Predictions of a model fitted to DFT for known or invented materials (not simulated directly)

Formula  Functional  Result
WS2(0001) [P63/mmc]/MgH2(110) [P42/mnm] heterojunction  ML-r²SCAN+rVV10 with HSE06 band edges  VBM of WS2 relative to MgH2 1.80 eV
P21/m HfS3(001) on I-4 ZnIn2Te4(001), fit 2  ML-r²SCAN+rVV10 with HSE06 band edges  VBM of HfS3 relative to ZnIn2Te4 -1.54 eV